- HgCaTe2 (space group No. 122), Te_i, at the allowed chemical potentials that minimize its formation energy: ML-r2SCAN+rVV10 with HSE06 band edges (remark: further charges may be stable) defect formation energy ΔHD,q (q = +2, EF = EV) 0.29 eV
- Ca3Al3NbSi2O14 (space group No. 150), Mg_Al, at the allowed chemical potentials that minimize its formation energy: ML-r2SCAN with HSE06 band edges (remark: further charges may be stable) defect formation energy ΔHD,q (q = +2, EF = EV) 1.11 eV
- Ga2AlSb3 (space group Imm2), interstitial Ga, in the growth that favours it most: ML-r2SCAN with HSE06 band edges (remark: further charges may be stable) defect formation energy ΔHD,q (q = +2, EF = EV) 1.62 eV
- La2Se3 (space group Ia-3), interstitial Se, in the growth that favours it most: ML-r2SCAN with HSE06 band edges (remark: further charges may be stable) defect formation energy ΔHD,q (q = +2, EF = EV) -0.19 eV
- FeNbO4 (space group C2/c), Te on O's site, in the growth that favours it most: ML-r2SCAN with HSE06 band edges (remark: further charges may be stable) defect formation energy ΔHD,q (q = +2, EF = EV) -1.35 eV
- Sr2YSbO6 (space group No. 14), As_Sb, at the allowed chemical potentials that minimize its formation energy: ML-r2SCAN with HSE06 band edges (remark: further charges may be stable) defect formation energy ΔHD,q (q = +2, EF = EV) -0.83 eV
- Li2TaAsSe6 (space group R3), Li vacancy, in the growth that favours it most: ML-r2SCAN with HSE06 band edges (remark: further charges may be stable) defect formation energy ΔHD,q (q = +2, EF = EV) 0.40 eV
- high-temperature monoclinic bismuth phosphate, substitutional vanadium on the bismuth site, at the allowed chemical potentials that minimize its formation energy: ML-r2SCAN with HSE06 band edges (remark: further charges may be stable) defect formation energy ΔHD,q (q = +2, EF = EV) -1.49 eV
- BaZn2Si2O7 (space group No. 63), Vac_Si, at the allowed chemical potentials that minimize its formation energy: ML-r2SCAN with HSE06 band edges (remark: further charges may be stable) defect formation energy ΔHD,q (q = +2, EF = EV) 2.54 eV
- Mg2SnSiP4 (space group No. 82), Si_Sn, at the allowed chemical potentials that minimize its formation energy: ML-r2SCAN+rVV10 with HSE06 band edges (remark: further charges may be stable) defect formation energy ΔHD,q (q = +2, EF = EV) 0.89 eV
- Ba2ZnO3 (space group No. 15), Fe_Zn, at the allowed chemical potentials that minimize its formation energy: ML-r2SCAN with HSE06 band edges (remark: further charges may be stable) defect formation energy ΔHD,q (q = +2, EF = EV) -3.39 eV
- YAl3N4 (space group No. 8), Mg_Y, at the allowed chemical potentials that minimize its formation energy: ML-r2SCAN with HSE06 band edges (remark: further charges may be stable) defect formation energy ΔHD,q (q = +2, EF = EV) -1.25 eV
- BaGe4O9 (space group Pmmn), Ge vacancy, in the growth that favours it most: ML-r2SCAN with HSE06 band edges (remark: further charges may be stable) defect formation energy ΔHD,q (q = +2, EF = EV) 2.59 eV
- LuNbO4 (lutetium niobate) (space group No. 15), Y_Lu, at the allowed chemical potentials that minimize its formation energy: ML-r2SCAN with HSE06 band edges (remark: further charges may be stable) defect formation energy ΔHD,q (q = +2, EF = EV) -0.96 eV
- Cu2In2TeS3 (space group No. 5), Cr_Cu, at the allowed chemical potentials that minimize its formation energy: ML-r2SCAN with HSE06 band edges (remark: further charges may be stable) defect formation energy ΔHD,q (q = +2, EF = EV) 0.96 eV
- HfZrO4 (space group P-1), C on O's site, in the growth that favours it most: ML-r2SCAN with HSE06 band edges (remark: further charges may be stable) defect formation energy ΔHD,q (q = +2, EF = EV) -1.53 eV
- MoWSe4S (space group Pbcn), interstitial Mo, in the growth that favours it most: ML-r2SCAN+rVV10 with HSE06 band edges (remark: further charges may be stable) defect formation energy ΔHD,q (q = +2, EF = EV) 3.01 eV
- Ba3ZnNb2O9 (barium zinc niobate) (space group No. 164), Co_Zn, at the allowed chemical potentials that minimize its formation energy: ML-r2SCAN with HSE06 band edges (remark: further charges may be stable) defect formation energy ΔHD,q (q = +2, EF = EV) -3.59 eV
- YPO4 (yttrium phosphate) (space group No. 141), Y_i, at the allowed chemical potentials that minimize its formation energy: ML-r2SCAN with HSE06 band edges (remark: further charges may be stable) defect formation energy ΔHD,q (q = +2, EF = EV) -0.95 eV
- KZn2InS4 (space group I-42m), S vacancy, in the growth that favours it most: ML-r2SCAN with HSE06 band edges (remark: further charges may be stable) defect formation energy ΔHD,q (q = +2, EF = EV) -1.03 eV
- Rb2Cr2SnSe6 (space group No. 12), Rb_i, at the allowed chemical potentials that minimize its formation energy: ML-r2SCAN with HSE06 band edges (remark: further charges may be stable) defect formation energy ΔHD,q (q = +2, EF = EV) 1.28 eV
- La2SrTiO6 (space group No. 161), Ti_Sr, at the allowed chemical potentials that minimize its formation energy: ML-r2SCAN with HSE06 band edges (remark: further charges may be stable) defect formation energy ΔHD,q (q = +2, EF = EV) -6.08 eV
- Ba2Y2O5 (space group No. 12), C_O, at the allowed chemical potentials that minimize its formation energy: ML-r2SCAN with HSE06 band edges (remark: further charges may be stable) defect formation energy ΔHD,q (q = +2, EF = EV) -0.70 eV
- ScAlO3 (scandium aluminate) (space group No. 62), Al_Sc, at the allowed chemical potentials that minimize its formation energy: ML-r2SCAN with HSE06 band edges (remark: further charges may be stable) defect formation energy ΔHD,q (q = +2, EF = EV) 0.48 eV